ML-r2SCAN+rVV10 gives the hexagonal TaSi$_{2}$(0001)/orthorhombic RuAs$_{2}$(101) interface (remark: this method failed a lab check) an ideal work of separation of 3.46 J/m^2.
ML-r2SCAN+rVV10 predicts that the BaNiO₃(101̄0)/GaSb(110) interface (remark: this method failed a lab check) has an ideal work of separation of 0.50 J/m^2.
ML-r2SCAN+rVV10 predicts that the cubic BaF$_{2}$(111)/cubic BAs(110) interface (remark: this method failed a lab check) has an ideal work of separation of 0.50 J/m^2.
ML-r2SCAN+rVV10 predicts that the tetragonal La$_{2}$BiO$_{2}$(101)/cubic ZnTe(110) interface (remark: this method failed a lab check) has an ideal work of separation of 0.65 J/m^2.
ML-r2SCAN+rVV10 predicts that the cubic KZnF$_{3}$(110)/tetragonal SrS$_{2}$(100) interface (remark: this method failed a lab check) has an ideal work of separation of 1.06 J/m^2.
ML-r2SCAN+rVV10 gives the orthorhombic PbBr$_{2}$(001)/rhombohedral MoS$_{2}$(0001) interface (remark: this method failed a lab check) an ideal work of separation of 0.23 J/m^2.
ML-r2SCAN+rVV10 gives the cubic LuN(100)/rhombohedral InSe(0001) interface (remark: this method failed a lab check) an ideal work of separation of 0.48 J/m^2.
ML-r2SCAN+rVV10 predicts that the cubic RbI(110)/cubic LiI(100) interface, lattice match 2 (remark: this method failed a lab check) has an ideal work of separation of 0.18 J/m^2.
ML-r2SCAN+rVV10 gives P21/m MoTe2(001) on Cc Ga2Se3(010) (remark: this method failed a lab check) an ideal work of separation of 0.23 J/m^2.
ML-r2SCAN+rVV10 gives the hexagonal WN(10-10)/orthorhombic Ge$_{2}$ON$_{2}$(010) interface (remark: this method failed a lab check) an ideal work of separation of 1.79 J/m^2.
ML-r2SCAN+rVV10 predicts that the hexagonal TaSi$_{2}$(10-11)/orthorhombic Ca$_{3}$VN$_{3}$(001) interface, lattice match 3 (remark: this method failed a lab check) has an ideal work of separation of 2.11 J/m^2.
ML-r2SCAN+rVV10 gives the hexagonal Zr$_{2}$N$_{2}$S(0001)/trigonal CaZn$_{2}$As$_{2}$(0001) interface (remark: this method failed a lab check) an ideal work of separation of 0.77 J/m^2.
ML-r2SCAN+rVV10 gives the cubic BaO(100)/tetragonal Cr$_{5}$B$_{3}$(101) interface (remark: this method failed a lab check) an ideal work of separation of 1.86 J/m^2.
ML-r2SCAN+rVV10 gives I41/amd Mo2N(001) on C2/c Bi2Se3O10(100) (remark: this method failed a lab check) an ideal work of separation of 2.41 J/m^2.
ML-r2SCAN+rVV10 predicts that the tetragonal ZrH$_{2}$(101)/cubic GaP(110) interface (remark: this method failed a lab check) has an ideal work of separation of 1.39 J/m^2.
ML-r2SCAN+rVV10 predicts that the hexagonal Sc$_{2}$O$_{2}$S(0001)/hexagonal RhTe(10-11) interface (remark: this method failed a lab check) has an ideal work of separation of 0.61 J/m^2.
ML-r2SCAN+rVV10 predicts that the hexagonal WC(10-10)/cubic InP(110) interface (remark: this method failed a lab check) has an ideal work of separation of 1.77 J/m^2.
ML-r2SCAN+rVV10 predicts that the cubic Ti$_{3}$InN(100)/tetragonal PdSe(001) interface (remark: this method failed a lab check) has an ideal work of separation of 3.03 J/m^2.
ML-r2SCAN+rVV10 predicts that the cubic K$_{2}$Pt(111)/tetragonal LaOF(101) interface (remark: this method failed a lab check) has an ideal work of separation of 0.39 J/m^2.
ML-r2SCAN+rVV10 gives the monoclinic LuTaO$_{4}$(010)/hexagonal Nb$_{3}$S$_{4}$(10-10) interface (remark: this method failed a lab check) an ideal work of separation of 1.08 J/m^2.
ML-r2SCAN+rVV10 gives I4/mcm Ba3TiS5(001) on I4/mcm Ta5Si3(211) (remark: this method failed a lab check) an ideal work of separation of 1.59 J/m^2.
ML-r2SCAN+rVV10 predicts that the cubic V$_{3}$Sn(100)/tetragonal PrOCl(001) interface (remark: this method failed a lab check) has an ideal work of separation of 0.77 J/m^2.
ML-r2SCAN+rVV10 gives the rhombohedral Bi(01-12)/tetragonal RuO$_{2}$(110) interface (remark: this method failed a lab check) an ideal work of separation of 1.29 J/m^2.
ML-r2SCAN+rVV10 predicts that P42/mnm MgTa2O6(101) on Im-3m W(100) (remark: this method failed a lab check) has an ideal work of separation of 2.34 J/m^2.
ML-r2SCAN+rVV10 predicts that P63/mmc Ti2GaC(0001) on Fm-3m GeTe(111) (remark: this method failed a lab check) has an ideal work of separation of 3.08 J/m^2.
ML-r2SCAN+rVV10 predicts that the tetragonal LaSF(001)/cubic CoS$_{2}$(100) interface (remark: this method failed a lab check) has an ideal work of separation of 0.93 J/m^2.
ML-r2SCAN+rVV10 predicts that the cubic AlP(110)/cubic Ge(100) interface (remark: this method failed a lab check) has an ideal work of separation of 1.29 J/m^2.
ML-r2SCAN+rVV10 gives the cubic ScAs(100)/monoclinic HfO$_{2}$(10-1) interface (remark: this method failed a lab check) an ideal work of separation of 1.15 J/m^2.
ML-r2SCAN+rVV10 predicts that Fm-3m CsF(100) on Fd-3m TiW(110) [bcc (110)] (remark: this method failed a lab check) has an ideal work of separation of 0.88 J/m^2.
ML-r2SCAN+rVV10 predicts that I41md TaAs(001) on I-4 ZnIn2Se4(100) (remark: this method failed a lab check) has an ideal work of separation of 2.36 J/m^2.
ML-r2SCAN+rVV10 gives the monoclinic Bi$_{2}$Se$_{3}$O$_{10}$(100)/orthorhombic SrY$_{2}$O$_{4}$(101) interface, lattice match 3 (remark: this method failed a lab check) an ideal work of separation of 1.15 J/m^2.
ML-r2SCAN+rVV10 predicts that the orthorhombic BaI$_{2}$(101)/rhombohedral KPrO$_{2}$(10-14) interface (remark: this method failed a lab check) has an ideal work of separation of 0.34 J/m^2.